Surrogate-model predictions.

* ScRh<sub>3</sub>(111) [Pm-3m]/Cs<sub>2</sub>ZrCl<sub>6</sub>(110) [Fm-3m] contact: ML-r2SCAN+rVV10 with HSE06 band edges (remark: this method failed a lab check) electron barrier 0.62 eV